Surrogate-model predictions

{"compound": "CaF2 (111)/rhombohedral InSe (0001)", "method": "surrogate r²SCAN+rVV10", "work of separation [J/m²]": 0.32}
{"compound": "NbSe2 (0001)/MgAu (111)", "method": "surrogate r²SCAN+rVV10", "work of separation [J/m²]": 1.37}
{"compound": "In2Ge2O7 (010)/SrO (100)", "method": "surrogate r²SCAN+rVV10", "work of separation [J/m²]": 1.29}
{"compound": "SrSn (010)/BaAgP (0001)", "method": "surrogate r²SCAN+rVV10", "remark": "this method failed a lab check: work of separation", "work of separation [J/m²]": 0.46}
{"compound": "ZrRh3 (110)/MgAg (110)", "method": "surrogate r²SCAN+rVV10", "work of separation [J/m²]": 3.3}
{"compound": "Fm-3m Au(110) on P3121 IrGe4(10-11)", "method": "surrogate r²SCAN+rVV10", "work of separation [J/m²]": 2.03}
{"compound": "Cmcm Hf3AlN(001) on R-3m Bi2Se3(0001)", "method": "surrogate r²SCAN+rVV10", "remark": "this method failed a lab check: work of separation", "work of separation [J/m²]": 2.07}
{"compound": "YSe (100)/BiCuS2 (001)", "method": "surrogate r²SCAN+rVV10", "remark": "this method failed a lab check: work of separation", "work of separation [J/m²]": 1.67}
{"compound": "Pt3Ge (112)/Hf5Al3N (10-10)", "method": "surrogate r²SCAN+rVV10", "work of separation [J/m²]": 4.75}
{"compound": "NbPd3 (001)/RbCl (110)", "method": "surrogate r²SCAN+rVV10", "remark": "this method failed a lab check: work of separation", "work of separation [J/m²]": 0.63}
{"compound": "ZrN (100)/WP2 (010)", "method": "surrogate r²SCAN+rVV10", "work of separation [J/m²]": 1.91}
{"compound": "Ta2C (0001)/InS (101)", "method": "surrogate r²SCAN+rVV10", "remark": "this method failed a lab check: work of separation", "work of separation [J/m²]": 3}
{"compound": "rhombohedral GeTe (11-20)/Gd2Sn2O7 (110)", "method": "surrogate r²SCAN+rVV10", "work of separation [J/m²]": 0.54}
{"compound": "Ti3Al (20-21)/Fe3O4 (111)", "method": "surrogate r²SCAN+rVV10", "work of separation [J/m²]": 3.5}
{"compound": "C2/m Sr2Ru3O10(10-1) on I-42m Cu2CdSnS4(001)", "method": "surrogate r²SCAN+rVV10", "remark": "this method failed a lab check: work of separation", "work of separation [J/m²]": 0.79}
{"compound": "RhTe (10-11)/AgCl (100)", "method": "surrogate r²SCAN+rVV10", "remark": "this method failed a lab check: work of separation", "work of separation [J/m²]": 0.83}
{"compound": "Cmcm Sr3Sn2O7(100) on Im-3 IrP3(100)", "method": "surrogate r²SCAN+rVV10", "work of separation [J/m²]": 1.22}
{"compound": "P63/mmc CrSb(10-10) on Pnma BaCO3(001)", "method": "surrogate r²SCAN+rVV10", "remark": "this method failed a lab check: work of separation", "work of separation [J/m²]": 0.32}
{"compound": "Ti (10-10)/LaRh (001)", "method": "surrogate r²SCAN+rVV10", "work of separation [J/m²]": 3.16}
{"compound": "Mo2N (100)/Ti3AlN (100)", "method": "surrogate r²SCAN+rVV10", "work of separation [J/m²]": 4.73}
{"compound": "CaGeN2 (110)/KAgO (110)", "method": "surrogate r²SCAN+rVV10", "work of separation [J/m²]": 0.71}
{"compound": "LaCd (111)/cubic HfO2 (111)", "method": "surrogate r²SCAN+rVV10", "remark": "this method failed a lab check: work of separation", "work of separation [J/m²]": 1.18}
{"compound": "MgPd (111)/cubic ZnS (111)A", "method": "surrogate r²SCAN+rVV10", "remark": "this method failed a lab check: work of separation", "work of separation [J/m²]": 1.42}
{"compound": "PbZrO3 (011)/MnF2 (101)", "method": "surrogate r²SCAN+rVV10", "work of separation [J/m²]": 0.87}
{"compound": "R-3m KLaTe2(0001) on P-3m1 Mg3Sb2(0001)", "method": "surrogate r²SCAN+rVV10", "work of separation [J/m²]": 0.7}
{"compound": "Ti (0001)/SrNiF6 (11-20)", "method": "surrogate r²SCAN+rVV10", "remark": "this method failed a lab check: work of separation", "work of separation [J/m²]": 6.79}
{"compound": "ScRh3 (111)/AlN (11-20)", "method": "surrogate r²SCAN+rVV10", "remark": "this method failed a lab check: work of separation", "work of separation [J/m²]": 2.58}
{"compound": "Ta3B2 (100)/YAg (110)", "method": "surrogate r²SCAN+rVV10", "work of separation [J/m²]": 2.98}
{"compound": "Mg (0001)/FeP2 (001)", "method": "surrogate r²SCAN+rVV10", "remark": "this method failed a lab check: work of separation", "work of separation [J/m²]": 2.15}
{"compound": "Cu2GeTe3 (010)/LuN (100)", "method": "surrogate r²SCAN+rVV10", "remark": "this method failed a lab check: work of separation", "work of separation [J/m²]": 0.67}
{"compound": "Ni2In3 (0001)/ZrSe2 (0001)", "method": "surrogate r²SCAN+rVV10", "remark": "this method failed a lab check: work of separation", "work of separation [J/m²]": 0.62}
{"compound": "HfTe2 (0001)/YCu5 (10-10)", "method": "surrogate r²SCAN+rVV10", "work of separation [J/m²]": 1.29}